Machine-learning estimates, not calculations

rhombohedral ZnPtF₆(123̄2)/hexagonal CdSe(101̄0) interface by ML-estimated r2SCAN+rVV10 → work of separation 0.8 J/m²
rhombohedral NaN₃(011̄2)/monoclinic Te₂O₅(001) interface by ML-estimated r2SCAN+rVV10 → work of separation 0.5 J/m²
orthorhombic V₂C(010)/hexagonal MgTe(101̄0) interface by ML-estimated r2SCAN+rVV10 (remark: this method failed a lab check: work of separation) → work of separation 1.7 J/m²
cubic CuI(110)/monoclinic PbTi₃O₇(100) interface by ML-estimated r2SCAN+rVV10 → work of separation 0.3 J/m²
P63/mmc Pt2B(0001) on Fm-3m Li2Se(111) by ML-estimated r2SCAN+rVV10 (remark: this method failed a lab check: work of separation) → work of separation 0.9 J/m²
tetragonal TiSb₂(112)/rhombohedral Ba₃P₂O₈(0001) interface by ML-estimated r2SCAN+rVV10 (remark: this method failed a lab check: work of separation) → work of separation 0.7 J/m²
cubic BaSnO₃(100)/orthorhombic InOF(101) interface by ML-estimated r2SCAN+rVV10 → work of separation 1.2 J/m²
hexagonal BaNiO₃(112̄0)/tetragonal AgTaF₆(001) interface by ML-estimated r2SCAN+rVV10 → work of separation 1 J/m²
rhombohedral NaHF₂(112̄0)/cubic C(110) interface by ML-estimated r2SCAN+rVV10 → work of separation 0.8 J/m²
cubic TmAu(110)/cubic NiAl(110) interface by ML-estimated r2SCAN+rVV10 → work of separation 2.7 J/m²
hexagonal TaB₂(0001)/cubic K(110) interface by ML-estimated r2SCAN+rVV10 → work of separation 1.4 J/m²
cubic Pt(110)/cubic HfMo₂(110) interface by ML-estimated r2SCAN+rVV10 → work of separation 5.8 J/m²
cubic ZrB₁₂(100)/tetragonal Hf₃Te₂(001) interface by ML-estimated r2SCAN+rVV10 → work of separation 0.7 J/m²
Fd-3m YNi2(100) on Pm-3m CsPbF3(110) by ML-estimated r2SCAN+rVV10 (remark: this method failed a lab check: work of separation) → work of separation 1.1 J/m²
cubic Sr₃SnO(100)/tetragonal Ni₂B(211) interface by ML-estimated r2SCAN+rVV10 → work of separation 2.2 J/m²
cubic BaSe(100)/cubic PrN(100) interface by ML-estimated r2SCAN+rVV10 → work of separation 0.5 J/m²